| Compound | Theory | Result |
|---|---|---|
| In0.5625Al0.1875Ga0.25As0.4375P0.5625/InAs heterojunction (substrate: InP(001)) | ML-HSE06 with spin–orbit coupling | predicted energy gap of InAs 0.335 eV |
| AlSb/Al0.125Ga0.875Sb on Al0.9375Ga0.0625Sb(001) | ML-HSE06 with spin–orbit coupling | predicted energy gap of Al0.125Ga0.875Sb 0.607 eV |
| Al0.75In0.25P/In0.1875Ga0.8125As0.25P0.75 heterojunction (substrate: GaAs(110)) | ML-HSE06 with spin–orbit coupling | predicted energy gap of In0.1875Ga0.8125As0.25P0.75 1.77 eV |
| Al0.5In0.5P/Ga0.0625Al0.9375As heterojunction (substrate: GaSb(110)) | ML-HSE06 with spin–orbit coupling | predicted energy gap of Al0.9375Ga0.0625As 0.91 eV |
| GaSb0.625As0.375/AlAs heterojunction (substrate: GaAs(001)) | ML-HSE06 with spin–orbit coupling | predicted energy gap of AlAs 1.97 eV |
| In0.5Al0.4375Ga0.0625As/In0.875Ga0.125As0.5Sb0.5 on InP(110) | ML-HSE06 with spin–orbit coupling | predicted energy gap of In0.875Ga0.125As0.5Sb0.5 0.154 eV |
| In0.625Al0.25Ga0.125As/In0.5Al0.375Ga0.125As heterojunction (substrate: In0.375Ga0.625As(001)) | ML-HSE06 with spin–orbit coupling | predicted energy gap of In0.5Al0.375Ga0.125As 1.24 eV |
| GaP0.375As0.625/InAs heterojunction (substrate: GaAs(110)) | ML-HSE06 with spin–orbit coupling | predicted energy gap of InAs 0.353 eV |